Surrogate-model predictions for known or invented materials (not calculations).

Calculations on MgPtGaSn (R3m, #160) with ML-r2SCAN yield a dip reflectance of 46.6 %.